ML-r²SCAN+rVV10 predicts that amorphous Hf83Zn13Al4 oxynitride with 50% N (remark: a learned potential made the glass) has a dens. of 9.51 g/cm³.

ML-r²SCAN+rVV10 gives a-Zn$_{0.7}$Ge$_{0.23}$Si$_{0.07}$O$_{1.3}$ (remark: a learned potential made the glass) a dens. of 4.97 g/cm³.

ML-r²SCAN+rVV10 gives amorphous tantalum hafnium lanthanum oxynitride (Hf/(Ta+Hf+La) = 0.43, La/(Ta+Hf+La) = 0.11, N/(N+O) = 0.4) (remark: a learned potential made the glass) a dens. of 9.14 g/cm³.

ML-r²SCAN+rVV10 gives a-W$_{0.96}$Si$_{0.04}$O$_{2.96}$ (remark: a learned potential made the glass) a dens. of 5.24 g/cm³.

ML-r²SCAN+rVV10 predicts that amorphous Ta58Al42 oxynitride with 15% N (remark: a learned potential made the glass) has a dens. of 6.64 g/cm³.

ML-r²SCAN+rVV10 predicts that a-Y$_{0.17}$Ge$_{0.42}$Se$_{0.41}$ (remark: a learned potential made the glass) has a dens. of 5.00 g/cm³.

ML-r²SCAN+rVV10 gives amorphous Al68Y20Co12 oxynitride with 46% N (remark: a learned potential made the glass) a dens. of 3.87 g/cm³.

ML-r²SCAN+rVV10 gives amorphous zirconium aluminum oxynitride (Al/(Zr+Al) = 0.07, N/(N+O) = 0.35) (remark: a learned potential made the glass) a dens. of 5.45 g/cm³.

ML-r²SCAN+rVV10 gives a-Ta$_{0.52}$Zn$_{0.25}$Ge$_{0.23}$O$_{2.01}$ (remark: a learned potential made the glass) a dens. of 6.59 g/cm³.

ML-r²SCAN+rVV10 gives amorphous Zr60Hf40 oxynitride with 38% N (remark: a learned potential made the glass) a dens. of 7.35 g/cm³.

ML-r²SCAN+rVV10 gives a-As$_{0.05}$Te$_{0.8}$S$_{0.15}$ (remark: a learned potential made the glass) a dens. of 5.33 g/cm³.

ML-r²SCAN+rVV10 predicts that a-Si$_{0.69}$Ti$_{0.26}$Zr$_{0.05}$O$_2$ (remark: a learned potential made the glass) has a dens. of 2.62 g/cm³.

ML-r²SCAN+rVV10 gives a-In$_{0.67}$Zn$_{0.24}$Hf$_{0.09}$O$_{1.43}$ (remark: a learned potential made the glass) a dens. of 6.95 g/cm³.

ML-r²SCAN+rVV10 predicts that a-Sb$_{0.24}$Te$_{0.33}$Se$_{0.43}$ (remark: a learned potential made the glass) has a dens. of 5.40 g/cm³.

ML-r²SCAN+rVV10 gives amorphous Al60Mo40 oxide (remark: a learned potential made the glass) a dens. of 4.24 g/cm³.

ML-r²SCAN+rVV10 predicts that amorphous tantalum aluminum oxynitride (Al/(Ta+Al) = 0.32, N/(N+O) = 0.24) (remark: a learned potential made the glass) has a dens. of 7.22 g/cm³.